A fitted model's guesses:

Calculations on silicon(001) contacted by Nb3Sb, with Se segregation with ML-r²SCAN with HSE06 band edges (remark: this method failed a lab check) yield an electron barrier of 0.35 eV. With ML-r²SCAN+rVV10, we obtain for a neutral Te vacancy (V_Te) in Tl2HgMnTe4 (I-42m, #121) (Te-rich chemical potentials) a formation energy of 1.22 eV. With ML-GGA-PBEsol, we obtain for LaCuIn6 (I-4, #82) a phonon-limited resistivity at 300 K of 36.4 μΩ cm. With an ML model of a dielectric-dependent hybrid + SOC, we obtain for a β-Al0.5In0.25Ga1.25O3/β-Al1.25Ga0.75O3 heterostructure on a (010) β-In0.25Ga1.75O3 substrate (remark: this method failed a lab check) a hole barrier from the first layer into the second of 0.15 eV. Calculations on non-crystalline SiTaTiOx (Si:Ta:Ti = 42:34:24) with ML-r²SCAN (remark: a learned potential made the glass) yield a formation energy of -2.92 eV/atom. With an ML model of the study of a defect (r²SCAN+rVV10, against HSE06's band edges), we obtain for Tm on Zr's site in KTmZrSe4 (P2/c) (remark: further charges may be stable) a defect's formation energy in mid-gap, under the growth that favours it of 0.12 eV. With ML-r²SCAN, we obtain for a NaCaCl3(120) slab (Pnma, #62) a surface energy of 0.31 J/m2. With ML-r²SCAN+rVV10 with HSE06 band edges, we obtain for an I4/mmm Ca4P2O(001)/F-43m ScAuSn(110) stack a valence offset (film less substrate) of -1.74 eV.